{"compound": "Sc3Mn", "space_group": "Immm, no. 71", "method": "ML-r²SCAN", "Re(ε) at 633 nm": -0.7}
{"compound": "Ta4FeP", "space_group": "P4/mcc, no. 124", "method": "ML-r²SCAN", "Re(ε) at 633 nm": 6.6}
{"compound": "Sc3Rh2Mg", "space_group": "P-3m1", "method": "ML-r²SCAN", "Re(ε) at 633 nm": -2.2}
{"compound": "La3IrPd", "space_group": "P-1", "method": "ML-r²SCAN", "Re(ε) at 633 nm": -0.8}
{"compound": "Ta2Ti2NbGe3", "space_group": "P6/mmm, no. 191", "method": "ML-r²SCAN", "Re(ε) at 633 nm": 2.7}
{"compound": "CaAuAs2", "space_group": "P1, no. 1", "method": "ML-r²SCAN", "Re(ε) at 633 nm": 11.3}
{"compound": "Y6CS5", "space_group": "C2/m, no. 12", "method": "ML-r²SCAN", "Re(ε) at 633 nm": -2.9}
{"compound": "GaPt2Zn", "space_group": "I4/mmm, no. 139", "method": "ML-r²SCAN", "Re(ε) at 633 nm": -2.4}